Machine-learning estimates, not calculations

Calculations on Ga on In's site next to interstitial vanadium (V, which isn't a vacancy) in bixbyite In2O3 (space group Ia-3) with ML-predicted HSE06 yield a binding energy (positive if they attract) (between neutral defects) of 0.49 eV.

Calculations on substitutional Fe on the Sc sublattice paired with Mg substituting for Sc in bixbyite Sc2O3 with ML-estimated HSE06 yield a binding energy (positive if they attract) (Fe_Sc(-2) + Mg_Sc(-1) → Fe_Sc–Mg_Sc(-3)) of -0.41 eV.

With ML-HSE06, we obtain for lutetium on the strontium site paired with phosphorus at an oxygen site in tetragonal SrTiO3 a binding energy (attraction positive) for Lu_Sr(+1) + P_O(-1) → Lu_Sr–P_O(0) of 0.17 eV.

With estimated HSE06, we obtain for the Ti-on-Hf substitution as a nearest neighbour of an extra H atom between lattice sites in monoclinic HfO2 a binding energy with the Fermi level at mid-gap of 0.2 eV.